calcium fluoride (111) [Fm-3m] with a rhodium (100) [Fm-3m] overlayer
functional: ML-r2SCAN+rVV10
remark: this method failed a lab check
interface separation energy: 0.60 J/m^2

bilayer LiAuI4
functional: ML-r2SCAN+rVV10
remark: this method failed a lab check
separation work: 0.247 J/m^2